Machine-learning estimates, not calculations

With estimated r2SCAN+rVV10, we obtain for a R-3m NaLuS2(0001)/P-3m1 La2O3(01-11) junction a separation work of 0.6 J/m2.
Calculations on a Pm-3m TiRu(100)/P63/mmc Co(10-10) junction with estimated r2SCAN+rVV10 yield a separation work of 4.7 J/m2.
With estimated r2SCAN+rVV10, we obtain for a Fm-3m LiH(100)/P4/nmm BiOCl(001) junction a separation work of 0.4 J/m2.
With estimated r2SCAN+rVV10, we obtain for Im-3m Ir3Ge7(110) on Fm-3m YPo(100) a separation work of 1.7 J/m2.
With estimated r2SCAN+rVV10, we obtain for an Im-3m Na(100)/Fm-3m Au(111) junction a separation work of 1.4 J/m2.
With estimated r2SCAN+rVV10, we obtain for Pm-3m KMgF3(100) on I4/mmm Sr2TiO4(001) a separation work of 1.9 J/m2.
Calculations on the Al3Sc(111)/Mg-terminated MgB2(0001) interface with estimated r2SCAN+rVV10 (remark: this method has passed no lab check, and failed one on pairs that react) yield an ideal work of separation (W_sep) of 2 J/m2.
Calculations on a P63/mmc V2GaC(10-10)/Pnma TiSi(110) junction with estimated r2SCAN+rVV10 yield a separation work of 2.1 J/m2.
Calculations on a C2/m Al2O3(100)/I41/amd BaCu2O2(101) junction with estimated r2SCAN+rVV10 yield a separation work of 0.5 J/m2.
With estimated r2SCAN+rVV10, we obtain for a Fm-3m KF(100)/F-43m GaP(110) junction a separation work of 0.3 J/m2.
Calculations on Im-3m Ir3Ge7(100) on Im-3m Ta(100) with estimated r2SCAN+rVV10 yield a separation work of 3.9 J/m2.
Calculations on a Fd-3m SrPd2(111)/Pn-3m Ag2O(110) junction with estimated r2SCAN+rVV10 (remark: this method failed a lab check: work of separation) yield a separation work of 2.9 J/m2.